Machine-learning estimates for materials that may not exist (not calculations):

We ran ML-r2SCAN on a-NiFeZr (atomic ratio Ni:Fe:Zr = 61:28:11) (remark: a learned potential made the glass) and found that its mass per unit volume is 8.33 g/cm^3. We ran ML-r2SCAN on Sc10Ga3CuSb4 (space group P-62m) and found that its ħω_p is 1.74 eV. When F_O in Li4O5U (space group I4/m) is calculated with ML-HSE06 (remark: further charges may be stable), the (0/+) level relative to the valence band maximum is 2.45 eV. When R-3m RbLuO2(10-14) on Fm-3m HgF2(110) is calculated with ML-r2SCAN+rVV10 (remark: this method failed a lab check), the work of separation W_sep is 1.43 J m-2. When melt-quenched amorphous Ge–Na–O–N (32.9 at.% Ge, 10.4 at.% Na, 28.4 at.% O and 28.4 at.% N) is calculated with ML-r2SCAN with HSE06's shift (remark: a learned potential made the glass; this method failed a lab check), the predicted Tauc gap is 3.31 eV. When Ge2N2O (space group P-62m) is calculated with ML-r2SCAN, the static εr is 6.9. When NiGe/c-BN(001) is calculated with ML-r2SCAN with HSE06 band edges (remark: this method failed a lab check), the electron injection barrier is 3.30 eV. We ran ML-r2SCAN on MnNaO8W2(001) surface (space group P-1) and found that its surface formation energy is 0.43 J m-2. When B2F6LaO5Ta2V (space group R-3) is calculated with ML-HSE06, the predicted Eg is 1.91 eV. We ran ML-r2SCAN on PtSb/InAs(001) and found that its specific interfacial energy is 0.61 J m-2. When Ca2In/In2AsP(001) is calculated with ML-r2SCAN, the specific interfacial energy is -1.28 J m-2. We ran ML-HSE06+D3 on InMg2RbTe (space group R3) and found that its E_f is -0.55 eV atom⁻¹. We ran ML-r2SCAN on Y2CoIr (space group P4/mmm) and found that its ħω_p is 3.52 eV. When I-42d SiO2(100) on P21/c TaON(100) is calculated with ML-r2SCAN+rVV10 with HSE06 band edges, the Ev(SiO2) - Ev(TaON) is -1.98 eV. When an AlGaSb (62.5% Al)/InP heterostructure, pseudomorphic on In0.5Al0.5As(001) is calculated with ML-HSE06 with spin–orbit coupling (remark: this method failed a lab check), the Ev(Al0.625Ga0.375Sb) - Ev(InP) is 1.06 eV. We ran ML-r2SCAN+U on v_O[0] in InO6Si2V (space group C2/c) (O-rich) and found that its formation enthalpy is 5.59 eV. We ran ML-r2SCAN with HSE06 band edges on HfC/c-BN(001) (remark: this method failed a lab check) and found that its electron injection barrier is 2.93 eV. We ran ML-r2SCAN on AsB10BiBr4O16 (space group Amm2) and found that its electron band mass is 1.51 mₑ. When amorphous Al47Ti37La16 oxide is calculated with ML-r2SCAN (remark: a learned potential made the glass), the energy of formation is -3.20 eV atom⁻¹. When Nb as a dilute alloying solute in Pd is calculated with ML-r2SCAN, the solution energy E_sol (elemental solute reference) is -2.61 eV. We ran ML-r2SCAN+rVV10 with HSE06 band edges on the lithium niobate-structured LiTaO3(11−20)/Fe(110) interface and found that its electron injection barrier is 1.28 eV. We ran ML-r2SCAN on H2MoNaPSe8W2 (space group P21) and found that its electron band mass is 1.42 mₑ. We ran ML-r2SCAN+rVV10 with HSE06 band edges on F-43m CdSe(100) on R-3m KYS2(10-14) and found that its Ev(CdSe) - Ev(KYS2) is 0.78 eV. We ran ML-r2SCAN+U on C2Mn2Nd4O19Si4 (space group P1) and found that its E_f is -2.99 eV atom⁻¹. We ran ML-r2SCAN+rVV10 on P63/mmc NiSb(0001) on Pnma Ca3AsN(110) (remark: this method failed a lab check) and found that its work of separation W_sep is 1.85 J m-2. We ran ML-r2SCAN on Hg6Se31Y6Zn10Zr3 (space group P21/c) and found that its bulk modulus B is 54 GPa. We ran ML-r2SCAN on Al8As9Si15 (space group P-4m2) and found that its predicted Eg is 0.00 eV. When an InAlAs (37.5% In)/InAlAs (31.25% In) heterostructure, pseudomorphic on InP0.5625Sb0.4375(110) is calculated with ML-HSE06 with spin–orbit coupling (remark: this method failed a lab check), the Ec(In0.3125Al0.6875As) - Ec(In0.375Al0.625As) is 0.09 eV. We ran ML-HSE06 on Co_Li in B5LiO9Pb (space group P21/c) (remark: further charges may be stable) and found that its (0/+) level relative to the valence band maximum is 4.14 eV. We ran ML-HSE06 on Cs2H6S6Sn (space group R-3) and found that its ion-clamped dielectric constant is 3.44. We ran an ML model of a dielectric-dependent hybrid with spin–orbit coupling on KTaO3/K0.5Na0.5Ta0.25Nb0.75O3 on LaScO3(001) (remark: this method failed a lab check) and found that its Ec(K0.5Na0.5Ta0.25Nb0.75O3) - Ec(KTaO3) is -0.48 eV. When TiSi/Ga2AsP(001) is calculated with ML-r2SCAN, the specific interfacial energy is 0.77 J m-2.